ML-DFT (r2SCAN) gives Ce$_5$Fe$_2$Ir$_5$Pd$_3$ (space group Imma, orthorhombic) a rigidity modulus of 44.3 GPa.